A fitted model's guesses for materials that may not exist (not calculations).

## trigonal YZnNpO$_6$ [P-31c, no. 163]
ML-hybrid DFT (HSE06) results
predicted energy band gap: 2.8 eV

## melt-quenched amorphous indium-tellurium-sulfur (24 at.% In, 46 at.% Te and 30 at.% S)
ML-r²SCAN+rVV10 results
remark: a learned potential made the glass
Young's modulus E: 26 GPa